Estimated by a model fitted to DFT

surrogate HSE06 run on sapphire (Al2O3), S on O's site next to a vacancy of Al finished: fixed-charge binding energy (q = +4) = 6.74 eV
ML-HSE06 run on 4H-SiC, titanium at a silicon site paired with a lithium atom at an interstitial site finished: binding energy of the 0 complex = 1.14 eV